GdMoO4Cl (space group P-1), temp. 300 K by ML-DFT (r2SCAN) → isotopically pure lattice thermal conductivity 1.51 W/(m K)
K7Zn4InSe8 (space group C2/m), temp. 300 K by ML-DFT (r2SCAN) → isotopically pure lattice thermal conductivity 0.60 W/(m K)
MgBeGe2As4 (space group I-4) by ML-r2SCAN+rVV10 → mean lattice thermal conductivity with one isotope of each element at 300 K by the Boltzmann equation in r2SCAN 23.0 W/(m K)
BaCaNiO3 (space group C2/m), temp. 300 K by ML-DFT (r2SCAN) → isotopically pure lattice thermal conductivity 3.7 W/(m K)
C5H13NO7 (space group P21) by ML-DFT (r2SCAN) → mean lattice thermal conductivity with one isotope of each element at 300 K by the Boltzmann equation in r2SCAN 1.41 W/(m K)
GaF3 (space group Cmcm) by ML-DFT (r2SCAN) → mean lattice thermal conductivity with one isotope of each element at 300 K by the Boltzmann equation in r2SCAN 6.7 W/(m K)
KSnSbTe3 (space group P21/m), temperature: 300 by ML-r2SCAN+rVV10 → mean lattice thermal conductivity with one isotope of each element at 300 K by the Boltzmann equation in r2SCAN 0.73 W/(m K)
Mo2SeS3 (space group P21/m) by ML-DFT (r2SCAN) → mean lattice thermal conductivity with one isotope of each element at 300 K by the Boltzmann equation in r2SCAN 46 W/(m K)